Output of a DFT surrogate (not first-principles results):

[ML-r²SCAN shifted to the HSE06 gap] Ba3LaAlO6 (P1): α_direct at λ = 589 nm = 0.0 per μm
[ML-r2SCAN] CuRhPd2 (Pmm2): ωp,min = 4.39 eV
[ML-r2SCAN] Ca3GaSb3 (Pnma), at 300 kelvin: median free path ℓ of the phonons that carry heat = 22.8 nm
[ML-r2SCAN] Sc2ZrGa3 (Cmmm): transverse sound velocity = 2.43 km s⁻¹